Estimated by a model fitted to DFT

ML-estimated HSE06 gives the first-neighbour pair formed by the Zn_B substitutional defect and the Hf-on-B substitution in h-BN a binding energy (positive if they attract) (Hf_B(+1) + Zn_B(0) → Hf_B–Zn_B(+1)) of 0.67 eV.
estimated HSE06 gives a complex of a La atom occupying an Al site and W substituting for Al in α-Al2O3 (remark: shallow levels aren't counted) a 0/-1 thermodynamic level (from VBM) of 6.43 eV.
estimated HSE06 gives Ca occupying one Si site adjacent to a single P atom replacing Si in α-quartz SiO2 a fixed-charge binding energy (q = 0) of 1.89 eV.
ML-predicted HSE06 predicts that the interstitial Ta atom with charge +2 in Ge (Fd-3m) (diamond-cubic) has a migration enthalpy of 1.9 eV.